Surrogate-model predictions

We ran ML-HSE06 on the nearest-neighbour configuration of N occupying one C site and the Pd_Si substitutional defect in 4H-SiC and found that its binding energy (attraction positive) for N_C(+1) + Pd_Si(0) → N_C–Pd_Si(+1) is 0.51 eV.
When the Mn_Al-V_Al pair [-1] in wurtzite AlN is calculated with ML-predicted r2SCAN, the migration barrier is 3 eV.
When substitutional arsenic on the hafnium sublattice next to an extra, interstitial fluorine atom in monoclinic HfO2 (P21/c) is calculated with surrogate HSE06 (remark: shallow levels aren't counted), the -2/-4 thermodynamic level (from VBM) is 5.05 eV.
We ran ML-predicted HSE06 on a complex of C in place of one Ga atom and substitutional I on the N sublattice in wurtzite GaN (P63mc) and found that its binding energy (positive if they attract) (C_Ga(+1) + I_N(0) → C_Ga–I_N(+1)) is 2.11 eV.
When N at an interstitial site and the Si vacancy side by side in alpha-quartz SiO2 (P3221) is calculated with estimated HSE06, the fixed-charge binding energy (q = +2) is 4.36 eV.
When C on Ga's site next to Mg on Ga's site in monoclinic Ga2O3 is calculated with ML-HSE06, the fixed-charge binding energy (q = +2) is 0.72 eV.
We ran estimated HSE06 on the nearest-neighbour pair of Si substituting for Zr and a single Mn interstitial in monoclinic ZrO2 (remark: shallow levels aren't counted) and found that its energy of the +2/+1 transition below the conduction band bottom is 2.49 eV.
When a P atom occupying an Al site beside substitutional Ca on the Al sublattice in θ-Al2O3 (C2/m) is calculated with ML-predicted HSE06 (remark: shallow levels aren't counted), the +1/-1 thermodynamic level below the CBM is 1.75 eV.